ML-r²SCAN+rVV10 gives the Re (0001)/CaMoO4 (001) interface (remark: this method failed a lab check) a work of separation W_sep of 1.15 J/m².

ML-r²SCAN+rVV10 predicts that the Sb (0001)/Sr-terminated SrHfO3 (101) interface (remark: this method failed a lab check) has a work of separation W_sep of 0.37 J/m².

ML-r²SCAN+rVV10 predicts that the Pb (001)/MgF2 (110) interface (remark: this method failed a lab check) has a work of separation W_sep of 0.33 J/m².

ML-r²SCAN+rVV10 gives In(101) on C(110) (diamond structure) (remark: this method failed a lab check) a work of separation W_sep of 2.47 J/m².

ML-r²SCAN+rVV10 predicts that the Sn (100)/Hf-terminated SrHfO3 (101) interface (remark: this method failed a lab check) has a work of separation W_sep of 0.74 J/m².

ML-r²SCAN+rVV10 predicts that the Ce (001)/YB6 (111) interface (remark: this method failed a lab check) has a work of separation W_sep of 2.41 J/m².

ML-r²SCAN+rVV10 gives the Au (111)/YTaO4 (010) interface (remark: this method failed a lab check) a work of separation W_sep of 0.51 J/m².

ML-r²SCAN+rVV10 gives the Tl (0001)/B-terminated NbB2 (0001) interface (remark: this method failed a lab check) a work of separation W_sep of 1.60 J/m².

ML-r²SCAN+rVV10 predicts that the RuAl (110)/Pt2Si (112) interface (remark: this method failed a lab check) has a work of separation W_sep of 3.75 J/m².

ML-r²SCAN+rVV10 gives the CuAu (101)/PdCoO2 (01−12) interface (remark: this method failed a lab check) a work of separation W_sep of 1.74 J/m².

ML-r²SCAN+rVV10 predicts that the Pb (001)/SrF2 (110) interface (remark: this method failed a lab check) has a work of separation W_sep of 0.28 J/m².

ML-r²SCAN+rVV10 gives the Bi (0001)/TaN-terminated Ta2N (11−21) interface (remark: this method failed a lab check) a work of separation W_sep of 1.48 J/m².

ML-r²SCAN+rVV10 predicts that Pt(001) on W2B(101) (CuAl2 structure) (remark: this method failed a lab check) has a work of separation W_sep of 5.49 J/m².

ML-r²SCAN+rVV10 predicts that Na(110) on BeAl2O4(101) (olivine structure) (remark: this method failed a lab check) has a work of separation W_sep of 0.94 J/m².

ML-r²SCAN+rVV10 gives Cr(110) on CoSi(110) (FeSi structure) (remark: this method failed a lab check) a work of separation W_sep of 3.96 J/m².

ML-r²SCAN+rVV10 gives the Sb (0001)/LiTaO3 (10−10) interface (remark: this method failed a lab check) a work of separation W_sep of 0.29 J/m².